| Compound | Method | Remark | Formation energy [eV/atom] |
|---|---|---|---|
| amorphous Mg57Si25Al18 oxide | ML-r²SCAN | a learned potential made the glass | -3.0 |
| melt-quenched amorphous Si0.69Al0.31O1.021N0.55 | ML-r²SCAN | a learned potential made the glass | -2.2 |
| amorphous Si63Sc33Ta4 oxide | ML-r²SCAN | a learned potential made the glass | -3.1 |
| melt-quenched amorphous Sb30Se70 | ML-r2SCAN+D3 | a learned potential made the glass | -0.1 |
| melt-quenched amorphous 82.4SiO2–10Sc2O3–4.1Y2O3–3.5Al2O3 (mol%) | ML-r²SCAN | a learned potential made the glass | -3.1 |
| melt-quenched amorphous Ge33Sb19Te48 | ML-r2SCAN+D3 | a learned potential made the glass | 0.1 |
| melt-quenched amorphous 98.5SiO2–1.5Ta2O5 (mol%) | ML-r²SCAN | a learned potential made the glass | -2.9 |
| melt-quenched amorphous Si0.71Ta0.29O1.614N0.354 | ML-r²SCAN | a learned potential made the glass | -2.5 |